Surrogate-model predictions

monoclinic hafnium(IV) oxide, Hf on the O site neighboring an interstitial vanadium atom by ML-DFT-HSE06 (remark: shallow levels aren't counted) → acceptor level (-/0) above E_v 4.64 eV